1. W2O3 (space group R-3m, No. 166): ML-r²SCAN predicted band-gap energy 0.00 eV
2. RuO2/Si (110) metal-semiconductor junction: ML-r2SCAN with HSE06 band edges (remark: this method failed a lab check) electron barrier height 0.43 eV
3. amorphous Te-P-Ge (23 at.% P and 13 at.% Ge, balance Te): ML-r2SCAN+rVV10 (remark: a learned potential made the glass) elastic modulus 21.1 GPa
4. MnOs2O6 (space group C2/m, No. 12), (021)-oriented surface: ML-r²SCAN γ_surf 1.28 J/m^2
5. Ce (space group P63/mmc, No. 194), Zn as a dilute alloying solute: ML-r²SCAN solution energy relative to the elemental solute -0.11 eV
6. R-3m KYS2(0001) on P-1 HfZrO4(001) [baddeleyite (001)]: ML-r2SCAN+rVV10 (remark: this method failed a lab check) work of separation 0.28 J/m^2
7. junction between Y0.5La0.5ScO3 and K0.5Na0.5Nb0.5Sb0.5O3 grown on GdScO3(001): an ML model of a dielectric-dependent hybrid + SOC (remark: this method failed a lab check) ΔEv (La0.5Y0.5ScO3 relative to K0.5Na0.5Nb0.5Sb0.5O3) 0.36 eV
8. IrTe2/monolayer PtTe2 contact: ML-r2SCAN+rVV10 with HSE06 band edges (remark: this method failed a lab check) electron barrier height 0.74 eV
9. Sr3SnN3 (space group R-3), C on N's site: ML-r2SCAN with HSE06 band edges (remark: further charges may be stable) (-/0) acceptor level above the valence band 0.83 eV
10. BaTi0.5Ge0.5O3/SrHf0.75Ti0.25O3 on BaHf0.75Ti0.25O3(001): an ML model of a dielectric-dependent hybrid + SOC (remark: this method failed a lab check) ΔEc (SrHf0.75Ti0.25O3 relative to BaTi0.5Ge0.5O3) 0.59 eV
11. Pb3Ga3Ge2BiO14 (space group P321, No. 150), interstitial Pb (Pb_i) diffusion, ion charge: 2, path: the easiest: ML-r2SCAN on a learned potential's paths diffusion barrier 0.38 eV
12. amorphous Ge-As-In (34 at.% As and 30 at.% In, balance Ge): ML-r2SCAN+rVV10 (remark: a learned potential made the glass) density 5.89 g/cc
13. AgCdInSe3 (space group Cm, No. 8), Y-for-Cd substitution (Y_Cd): ML-HSE (remark: further charges may be stable) (0/+) donor level above the valence band 0.72 eV
14. BaSnGe (space group Pnma, No. 62): ML-HSE predicted band-gap energy 0.64 eV
15. amorphous Al15Si11.3Nb11.3O40.6N21.8: ML-r2SCAN with HSE06's shift (remark: a learned potential made the glass; this method failed a lab check) predicted optical band gap Eg from the Tauc plot 3.55 eV
16. RbTaW2Se6 (space group R3m, No. 160): ML-HSE electronic dielectric constant 9.2
17. Am4Se7S (space group P1, No. 1): ML-r²SCAN enthalpy of formation -1.59 eV atom⁻¹
18. CsNa2CrO4 (space group Imm2, No. 44): ML-r2SCAN+U hole effective mass 12.3 m₀
19. AcPaO4 (space group Pbcn, No. 60): ML-r²SCAN r2SCAN-BTE orientationally averaged lattice thermal conductivity at 300 K in the isotopically pure limit 4.1 W m⁻¹ K⁻¹
20. Fm-3m Ca (111)/I-4 ZnAl2Se4 (100) stack: ML-r2SCAN+rVV10 (remark: this method failed a lab check) work of separation 1.73 J/m^2
21. amorphous SiO2–HfO2 dielectric stack whose phosphorus oxide interlayer contains 10.9×10¹⁴ cations per square centimetre: ML-r²SCAN (remark: a learned potential made the glass; this method failed a lab check; the HfO2 is largely crystalline) shift in threshold voltage -0.478 V
22. amorphous Si32.5Sr10.8O18.1N38.5: ML-r²SCAN (remark: a learned potential made the glass) static relative permittivity εr 9.7
23. RbGd2AuS4 (space group Cmcm, No. 63): ML-r²SCAN electron effective mass 0.88 m₀
24. Mg3HfBe2B26 (space group P-1, No. 2), (-121)-oriented surface: ML-r²SCAN γ_surf 2.26 J/m^2
25. RaNiO3 (space group P63/mmc, No. 194), O vacancy (v_O) diffusion, ion charge: -2, path: the easiest: ML-r2SCAN+U on a learned potential's paths diffusion barrier 1.64 eV
26. amorphous silicon phosphorus aluminum oxide (P/(Si+P+Al) = 0.41, Al/(Si+P+Al) = 0.14): ML-r2SCAN+rVV10 (remark: a learned potential made the glass) formation energy per atom -2.72 eV atom⁻¹
27. Ti5Si3 on ZnO(0001): ML-r²SCAN interfacial energy γ -2.02 J/m^2
28. LiAl3SnSb2 (space group Imm2, No. 44): ML-r²SCAN electronic dielectric permittivity εel (r2SCAN meta-GGA) 12.1
29. amorphous As7Se61S32: ML-r2SCAN with HSE06's shift (remark: a learned potential made the glass; this method failed a lab check) predicted optical band gap Eg from the Tauc plot 1.69 eV
30. Ge/Si0.8125Ge0.1875 on Si0.5Ge0.5(110): ML-HSE06 + SOC (remark: this method failed a lab check) ΔEv (Ge relative to Si0.8125Ge0.1875) 0.72 eV
31. SrMnWO6 (space group P-1, No. 2), pair of W_Mn and Mn_W antisite defects, charge: 0: ML-r2SCAN+U E_f (close antisite pair) 1.03 eV
32. SrNb2O6 (space group C2221, No. 20): ML-r²SCAN shear elastic modulus 65 GPa